| Compound | Theory | Remark | Result |
|---|---|---|---|
| amorphous Ge37As9Se54 | ML-HSE06 hybrid DFT | a learned potential made the glass | estimated gap without tail states 2.0 eV |
| Sn₃Cr/a-Al₂O₃ gate stack, with 7 O/nm² at the interface | ML-r2SCAN meta-GGA | a learned potential made the glass | unrelaxed work of separation 2.0 J/m² |